Sc(0001)/bixbyite-type Y$_2$O$_3$(110) by ML-r2SCAN+rVV10 (remark: this method failed a lab check) => reversible work per unit area to separate the interface into two free surfaces 1.74 J/m2
Cu$_3$Au(111)/rock salt-type HfN(110) by ML-r2SCAN+rVV10 (remark: this method failed a lab check) => reversible work per unit area to separate the interface into two free surfaces 3.01 J/m2